1. GaTiPt2 (Pmmn, #59): ML-DFT (r2SCAN) bulk modulus 204 GPa